A machine-learned model estimated all of the following values to approximate the stated functional; they are not calculations or measurements. Some random noise has been added.

Our ML-predicted r2SCAN+rVV10 estimate of the separation energy per unit area (after relaxation, impurity kept on the side that minimizes the energy) for Ni2B(101) covered first with H at an areal density of 7.3 nm^-2 and then with Pt(111) (remark: this method has passed no lab check, and failed one on pairs that react) is 3.24 J/m^2.
The ML-predicted r2SCAN+rVV10 functional places the separation energy per unit area (after relaxation, impurity kept on the side that minimizes the energy) for the Sn(100)/ReB2(11-20) stack with an amount of F equivalent to 0.58 ML between the layers (remark: this method has passed no lab check, and failed one on pairs that react) at 1.3 J/m^2.
The predicted relaxed separation work (lower of the values for leaving the impurity on the film or on the substrate) for Ni(001) deposited over H at an areal density of 2.1 nm^-2 on Pd-ended PdCoO2(0001) (remark: not checked against measurements), using ML-predicted r²SCAN, is 4.1 J/m^2.
Using ML-predicted r²SCAN, we find that the work of separation (relaxed, with the impurity staying on whichever surface gives the lower energy) for the NiAl(110)/ThO2(111) boundary decorated with 6.3 B atoms per square nanometre (remark: not checked against measurements) is about 1.4 J/m^2.
As for the Sn(100)/Mo-ended SrMoO3(001) interface with a sheet density of 1.3e15 F atoms per cm² (remark: not checked against measurements), the relaxed separation work (lower of the values for leaving the impurity on the film or on the substrate) with ML-predicted r²SCAN comes out at 1.0 J/m^2.
Q: What is the ML-predicted r²SCAN impurity-modified work of separation for a film of Ru(0001) on Al2SiO5(001) with N impurities at 4.9e14 cm⁻² at the interface (remark: not checked against measurements)? A: 0.8 J/m^2.
Entry for MgGa2O4(001) coated with Rh(001), with Cl at 0.20 monolayer coverage at the boundary (remark: this method failed a lab check: a work of adhesion's change between two substrates): ML-predicted r2SCAN+rVV10 relaxed work of separation (cost per unit area of detaching the film, with the impurity on the more favourable face) = about 0.6 J/m^2.
Modelling Mo(110) on Sr-ended SrHfO3(010) with 6.0e14 B atoms per square centimetre where the two meet (remark: this method failed a lab check: a work of adhesion's change between two substrates) with ML-predicted r2SCAN+rVV10, one finds that the relaxed separation work (lower of the values for leaving the impurity on the film or on the substrate) is 2.18 J/m^2.
